Estimates, from a fitted model

For each compound: ML-estimated mean atomic volume [Å³/atom]; ML-estimated thermal conductivity k [W/(m K)]; ML-estimated Young's modulus [gigapascals]; ML-estimated formation enthalpy per atom [eV/at.]
AgP3H4C3 14.4 1.77 16.1 0.21
Sr3Co2RuS9 20 1.16 70 -1.17
calcium telluride CaTe₄ 33 7.2 42.4 -0.69
MoH₅C₇Br₂O₂ 13.9 2.44 16.1 -0.23
K1 O1 Si2 21 3.41 59 -1.03
cesium silver oxide CsAg₃O₂ 23 0.86 22.2 -0.52
F4 Te3 21 1.28 30.8 -1.52
europium cadmium oxide EuCdO₂ 15.1 3.28 126 -2.33